Estimated by a model fitted to DFT

Compound  Space group  System  Method  Result
monoclinic HfO2  P21/c  Si replacing a Hf atom paired with interstitial Co  ML-HSE06  binding energy for Si_Hf(-2) + Co_i(0) → Si_Hf–Co_i(-2) 1.2 eV
wurtzite GaN  P63mc  iron substituting for gallium next to a strontium atom occupying a gallium site  estimated HSE06  energy lowering upon pairing, Fe_Ga(0) + Sr_Ga(+1) → Fe_Ga–Sr_Ga(+1) 0.4 eV
2H-MoS2  P63/mmc  B-on-Mo substitution paired with a single S vacancy at nearest-neighbour distance  surrogate HSE06  energy released by the reaction B_Mo(-2) + v_S(-1) → B_Mo–v_S(-3) 0.32 eV
4H-SiC  -  single As atom replacing Si adjacent to Mg on the Si sublattice  estimated HSE06  binding energy of the 0 complex 0.55 eV